Machine-learning estimates, not calculations

crystal; symmetry; system; theory; result
3C-SiC; F-43m; Ge on Si's site next to interstitial Na; ML-DFT-HSE06; binding energy Eb (positive if bound) for Fermi energy at mid-gap 0.07 eV
zinc-blende GaP; F-43m; interstitial Cu next to interstitial F; surrogate DFT-HSE06; binding energy Eb (positive if bound) for (Cu(i)-F(i))^{×} formed from Cu(i)^{•} + F(i)′ 0.69 eV